{"formula": "Sn4Cu4Ti3", "sg": "#123", "xc": "ML-r2SCAN", "solar-weighted absorptance of an optically thick sample [%]": 46.9}
{"formula": "CaPrSi2Ir2", "sg": "#62", "xc": "ML-r2SCAN", "solar-weighted absorptance of an optically thick sample [%]": 49.4}
{"formula": "CuZn2Ag", "sg": "#194", "xc": "ML-r2SCAN", "solar-weighted absorptance of an optically thick sample [%]": 19.0}
{"formula": "PtIr2MgBa4", "sg": "#11", "xc": "ML-r²SCAN+rVV10", "solar-weighted absorptance of an optically thick sample [%]": 55.6}
{"formula": "In3Ni2Ti3", "sg": "#189", "xc": "ML-r2SCAN", "solar-weighted absorptance of an optically thick sample [%]": 43.1}
{"formula": "AlPu4Se2", "sg": "#63", "xc": "ML-r²SCAN+rVV10", "solar-weighted absorptance of an optically thick sample [%]": 51.7}
{"formula": "Mo5Cr8Hf12S5", "sg": "#1", "xc": "ML-r2SCAN", "solar-weighted absorptance of an optically thick sample [%]": 43.6}
{"formula": "Sr3La9Ti8Cu3Sn9", "sg": "P63/mcm", "xc": "ML-r2SCAN", "solar-weighted absorptance of an optically thick sample [%]": 49.5}
{"formula": "SnAgLi", "sg": "#216", "xc": "ML-r2SCAN", "solar-weighted absorptance of an optically thick sample [%]": 22.7}
{"formula": "MgKAu2", "sg": "Fm-3m", "xc": "ML-r2SCAN", "solar-weighted absorptance of an optically thick sample [%]": 30.5}
{"formula": "GaRhSc2", "sg": "#6", "xc": "ML-r2SCAN", "solar-weighted absorptance of an optically thick sample [%]": 42.3}
{"formula": "Sc2AuGe", "sg": "Fm-3m", "xc": "ML-r2SCAN", "solar-weighted absorptance of an optically thick sample [%]": 48.1}
{"formula": "ZrHf3C4", "sg": "#65", "xc": "ML-r2SCAN", "solar-weighted absorptance of an optically thick sample [%]": 52.1}
{"formula": "Sn6MgBa2", "sg": "#164", "xc": "ML-r2SCAN", "solar-weighted absorptance of an optically thick sample [%]": 37.1}
{"formula": "BaRu2P2", "sg": "P-3m1", "xc": "ML-r2SCAN", "solar-weighted absorptance of an optically thick sample [%]": 53.5}
{"formula": "Bi5Sc10C2N3", "sg": "#160", "xc": "ML-r2SCAN", "solar-weighted absorptance of an optically thick sample [%]": 46.1}
{"formula": "La2CuGe6", "sg": "#191", "xc": "ML-r2SCAN", "solar-weighted absorptance of an optically thick sample [%]": 34.4}
{"formula": "Ag8In2Y5La5", "sg": "#123", "xc": "ML-r2SCAN", "solar-weighted absorptance of an optically thick sample [%]": 41.7}
{"formula": "In6Co6Te20Pd3", "sg": "C2/m", "xc": "ML-r²SCAN+rVV10", "solar-weighted absorptance of an optically thick sample [%]": 51.1}
{"formula": "Rh9Mn2Zr", "sg": "#123", "xc": "ML-r2SCAN", "solar-weighted absorptance of an optically thick sample [%]": 28.5}
{"formula": "Ga2Pd2La", "sg": "#139", "xc": "ML-r2SCAN", "solar-weighted absorptance of an optically thick sample [%]": 33.4}
{"formula": "ThSbS", "sg": "#129", "xc": "ML-r2SCAN", "solar-weighted absorptance of an optically thick sample [%]": 50.7}
{"formula": "PdSn8NiCu8", "sg": "#6", "xc": "ML-r2SCAN", "solar-weighted absorptance of an optically thick sample [%]": 24.0}
{"formula": "LaCaPd4In2", "sg": "P-6m2", "xc": "ML-r2SCAN", "solar-weighted absorptance of an optically thick sample [%]": 35.8}